Estimated by a model fitted to DFT

silicon carbide (P63mc), N_i diffusion, 4H, +2 charge state by ML-predicted DFT (r2SCAN) => migration barrier 2.15 eV
alumina (C2/m), diffusion of O-site P via O vacancies, θ-phase, -1 charge state by ML-predicted DFT (r2SCAN) => migration barrier 4.37 eV
zinc selenide (F-43m), Nb_i diffusion, zinc-blende, +1 charge state by estimated hybrid DFT (HSE06) => migration barrier 1.24 eV
ZrO2 (P21/c), I migration by the interstitial mechanism, monoclinic, charge -1 by ML-predicted DFT (r2SCAN) => migration barrier 1.78 eV
MgO (Fm-3m), Lu migration by the interstitial mechanism, rock-salt, charge +3 by ML-predicted hybrid DFT (HSE06) => migration barrier 3.56 eV
YAG (Ia-3d), Hf_i diffusion, garnet, +2 charge state by ML-DFT (r2SCAN) => migration barrier 1.37 eV
carbon (Fd-3m), diffusion of C-site Pt via C vacancies, diamond-cubic, -2 charge state by surrogate hybrid DFT (HSE06) => migration barrier 7.81 eV
titanium dioxide (P42/mnm), diffusion of Ti-site Ta via Ti vacancies, rutile, -3 charge state by ML-DFT (r2SCAN) => migration barrier 2.43 eV